ML estimates (not first-principles results).

With ML-r²SCAN, we obtain for Ga12Rb2H12 [Fddd, #70] (T = 300 K) a phonon thermal conductivity of the isotopically pure crystal of 0.76 W m⁻¹ K⁻¹.
Calculations on RhZnBi [P4/nmm] with ML-r²SCAN yield a modulus of rigidity of 27.7 GPa.
With ML-r2SCAN+rVV10, we obtain for a bilayer of VSe2Cl2 (remark: this method failed a lab check) a work of separation of 0.232 J/m².
Calculations on the (100) surface of Pb2BiYb4 [I-43d, #220] with ML-r2SCAN+rVV10 yield a vacuum work function of 3.66 eV.
With ML-r²SCAN, we obtain for Sn7Hf3O20 [Cmmm, #65] (T = 300 K) a phonon thermal conductivity of the isotopically pure crystal of 24.5 W m⁻¹ K⁻¹.
Calculations on the (100) surface of Rh2CrNb12Hf4O9 [Cm, #8] with ML-r²SCAN yield an E_surf of 1.83 J/m².
Calculations on amorphous Al2O3-SrO-SiO2 (molar ratio 36.1:32.7:31.3) with ML-HSE06 (remark: a learned potential made the glass) yield an estimated electronic gap counting tail states of 5.23 eV.
With ML-PBEsol+U, we obtain for Ni2Cr6MgO12 [Cc, #9] an ε_∞ of 5.62.
With ML-r²SCAN, we obtain for AuAl2SeF8 [C2, #5] an estimated bandgap energy of 0.82 eV.
With ML-HSE06, we obtain for Ca2Bi3AsO8 [Pc] an ε_∞ of 4.43.
With ML-r²SCAN, we obtain for the (001) surface of Rh4FeGe2 [I4_1/amd, #141] an E_surf of 1.72 J/m².
Calculations on LiYBaO3 [P2_1/m, #11] with ML-r²SCAN yield a static ε_r of 16.8.